Learned estimates of DFT results for materials that may not exist (not simulated directly):

| crystal | space group | system | functional | remark | result |
|---|---|---|---|---|---|
| cubic CoSi2(110)/orthorhombic BaPd(010) interface | - | - | ML-r2SCAN+rVV10 | this method failed a lab check | work of interfacial separation 1.59 J/m2 |
| Ti5Si3 on ZnO(000-1) | - | - | ML-r²SCAN | - | specific interface energy γi -2.13 J/m2 |
| crystalline NbAlC2 on amorphous Al2O3 with 7 O/nm² between them | - | - | ML-r²SCAN | a learned potential made the glass; this method failed a lab check | effective gate work function φm,eff 4.54 eV |
| Mg3BeZnCd3Te8 | P21 | interstitial Mg | ML-r2SCAN+rVV10 with HSE06 band edges | further charges may be stable | charge-state transition level (+/0) referenced to the VBM 2.04 eV |
| MgTi4O8 | P1 | - | ML-HSE06 | - | electronic contribution to the dielectric constant 5.13 |
| MoSiAuCo | P-3m1 | (0001) face | ML-r²SCAN | - | workfunction 4.72 eV |
| amorphous Si52Y21Mg17Al10 oxynitride with 77% N | - | - | ML-r2SCAN+rVV10 | a learned potential made the glass | E 170 GPa |
| interface of InxGa1−xP (x = 0.5) with In0.4375Al0.5625As0.375P0.625 on a (001) GaAs substrate | - | - | ML-HSE06 + SOC | this method failed a lab check | VBO (first layer − the second layer) 0.05 eV |
| Rb2TeS4 | C2 | - | ML-r2SCAN+rVV10 | - | me* 0.84 m₀ |
| tetragonal IrO2(110) deposited on orthorhombic La2TiO5(001) | - | - | ML-r2SCAN+rVV10 with HSE06 band edges | this method failed a lab check | n-SBH 2.85 eV |
| interface of Al0.125Ga0.875As0.375Sb0.625 with In0.1875Al0.8125As0.5Sb0.5 on a (001) In0.6875Ga0.3125Sb substrate | - | - | ML-HSE06 + SOC | this method failed a lab check | VBO (first layer − the second layer) 0.40 eV |
| ScIn2Ga | P4/mmm | In and Ga on each other's sites, charge: 0 | ML-r²SCAN | - | ΔE for site exchange of a nearby atom pair 0.18 eV |
| Rb4Mg3Zn2Ga4Te11 | C2 | (20-1) face, from the bulk band edges | ML-HSE06 | - | ionization potential (IP) 4.73 eV |
| Ag15Te7Pd10S4 | R3m | (0001) face | ML-r2SCAN+rVV10 | - | workfunction 5.15 eV |
| melt-quenched amorphous Si–Sr–Zr–Al–O (25 at.% Si, 5.3 at.% Sr, 3.9 at.% Zr, 1.1 at.% Al and 64.7 at.% O) | - | - | ML-r2SCAN with HSE06's shift | a learned potential made the glass; this method failed a lab check | estimated optical band gap (Tauc) 6.00 eV |
| La2Rh2Zn3 | C2/m | - | ML-r²SCAN | - | B0 86 GPa |